Surrogate-model predictions for real and hypothetical materials (not first-principles results).

Crystal	Method	Remark	Ideal work of separation [J/m²]
Pnma GeS(100) on R-3c Al2O3(11-23), fit 2	ML-r²SCAN+rVV10	this method failed a lab check	0.8
cubic niobium monoxide (100) on a cubic sodium sulfide (111) substrate	ML-r²SCAN+rVV10	this method failed a lab check	0.8
tetragonal yttrium disilicide (001) on an orthorhombic SrCaSi(100) substrate	ML-r²SCAN+rVV10	this method failed a lab check	1.2
tetragonal tin dioxide (100) on an orthorhombic Cu3Al(100) substrate, coincidence cell 4	ML-r²SCAN+rVV10	this method failed a lab check	2.2
tetragonal Hf3Si2(110) on a tetragonal tin dioxide (100) substrate	ML-r²SCAN+rVV10	this method failed a lab check	5.0
tetragonal barium triselenide (001) on a tetragonal tribarium silicate (110) substrate	ML-r²SCAN+rVV10	this method failed a lab check	1.0
monoclinic molybdenum dioxide (100) on a rhombohedral nickel(II) sulfide (11-20) substrate	ML-r²SCAN+rVV10	this method failed a lab check	1.1
cubic sodium(110) on a cubic YRh2(110) substrate	ML-r²SCAN+rVV10	this method failed a lab check	1.5
P21/c La2SiO5(100) on Cmcm YGe3(010)	ML-r²SCAN+rVV10	this method failed a lab check	1.5
cubic titanium nitride (100) on a cubic TiRe(111) substrate	ML-r²SCAN+rVV10	this method failed a lab check	4.0
orthorhombic tungsten diphosphide (010) on a tetragonal Mg2NF(001) substrate	ML-r²SCAN+rVV10	this method failed a lab check	0.8
tetragonal BaAu2O4(112) on an orthorhombic InGaN2(100) [wurtzite (11-20)] substrate	ML-r²SCAN+rVV10	this method failed a lab check	2.3